Predictions of a model fitted to DFT for real and hypothetical materials (not simulated directly)

compound; method; energy per unit interface area [J/m2]
LaPb₃ contact on GaSb(110); ML-DFT-r2SCAN; 0.1